| Formula | Space group | Case | Method | Monoisotopic lattice thermal conductivity [W/(m·K)] |
|---|---|---|---|---|
| BaCdS2 | R-3m | at 300 K | ML-r²SCAN+rVV10 | 1.37 |